A fitted model's guesses for real and hypothetical materials.

ML-r2SCAN+rVV10 gives LiRb2CuS2 [Ibam] an effective mass of electrons along the crystallographic c axis of 0.31 mₑ. ML-r2SCAN meta-GGA predicts that Zr31RuO64 [P-42m, no. 111] has a highest thickness coupling coefficient k_t² of 0.69 %. ML-r2SCAN meta-GGA predicts that Sc2LaNi [P222, no. 16] has a net spin moment of 0.038 μB per atom. ML-r2SCAN meta-GGA predicts that Ta5Ti4Mo [C2/m, no. 12] has a longitudinal acoustic velocity of 4.61 km/s.